Values estimated by a neural network (not calculations).

[ML-r2SCAN with HSE06's shift] amorphous Pb0.35Ge0.32As0.33 (remark: a learned potential made the glass; this method failed a lab check): predicted Tauc gap = 0.58 eV
[ML-r2SCAN+rVV10] Ba7Sb3SO in I4/mmm: plasma frequency = 1.67 eV
[ML-r2SCAN] MgB2 in contact with SiGe(110): interface energy = 0.91 J/m²
[ML-r2SCAN+rVV10 with HSE06 band edges] SnS2 in R-3m, #166, F_S center (remark: further charges may be stable): transition level above valence band (+1/0) = 1.99 eV
[ML-r2SCAN] LuTa on amorphous Al2O3 (remark: a learned potential made the glass; this method failed a lab check): effective work function = 3.41 eV
[ML-HSE06 + spin-orbit coupling] junction between MgSe and InxAl1−xAs (x = 0.1875) (substrate: InP(001)) (remark: this method failed a lab check): electron barrier from the first layer into the second = -0.13 eV
[ML-r2SCAN+rVV10] Cmcm Hf3AlN(010) on Ia-3 Tm2O3(110) (remark: this method failed a lab check): work of separation = 2.15 J/m²
[ML-r2SCAN+rVV10] (021) Li3Ga3SiTe4Se4 surface in P2, #3: surface energy = 0.51 J/m²